These calculated values have been blurred a little, so none is exact

| compound | symmetry | system | theory | remark | result |
|---|---|---|---|---|---|
| ordered zinc-blende Si₀.₅Ge₀.₅ | F4̄3m | migration of the vanadium interstitial, q = +2, unpaired electrons: 3 | approximate r2SCAN meta-GGA | - | E_mig for 3D diffusion 1.6 eV |
| zinc-blende ZnSe | F4̄3m | Ti–vacancy pair moving on the Zn sublattice, q = 0 | approximate r2SCAN meta-GGA | - | E_mig for 3D diffusion 1.46 eV |
| fluorite-type calcium fluoride | Fm3̄m | migration of the Sn interstitial, q = +2 | approximate r2SCAN meta-GGA | r2SCAN's barrier changed by -0.37 eV from the smaller supercell to the larger, so it may not be converged in the cell's size | E_mig for 3D diffusion 2.75 eV |
| ordered ferroelectric Hf₀.₅Zr₀.₅O₂ | Pc | migration of the As interstitial, q = +5 | approximate r2SCAN meta-GGA | - | barrier to migration in the [1 0 0] direction 2.82 eV |
| hcp ruthenium metal | P6₃/mmc | Zr–vacancy pair moving on the Ru sublattice | approximate r2SCAN meta-GGA | - | E_mig for 3D diffusion 2.02 eV |
| HfO2 | P21/c | P migration by the interstitial mechanism, monoclinic, charge +5 | approximate r2SCAN meta-GGA | - | energy barrier for migration within the (1 0 0) plane 2.63 eV |
| anatase titania | I4₁/amd | migration of the Si interstitial, q = +4 | approximate r2SCAN meta-GGA | - | E_mig for 3D diffusion 1.3 eV |
| rock-salt titanium monocarbide | Fm3̄m | Re–vacancy pair moving on the Ti sublattice | approximate r2SCAN meta-GGA | The search reached its limit of time before it had tried every likely hop, so a lower path is likelier than usual; The C atoms round a vacancy of Ti can bond to each other in many ways, of which a search meets only some | E_mig for 3D diffusion 5.24 eV |